Within ML-r2SCAN+U, the Al_Co + Co_Al antisite pair in CoAlO3 in C2/m (charge: 0) is found to have an energy to exchange two nearby atoms of 0.25 eV.
Within ML-r2SCAN meta-GGA, the S_Ga + Ga_S antisite pair in zinc thiogallate in I-42m (charge: 0) is found to have an energy to exchange two nearby atoms of 5.62 eV.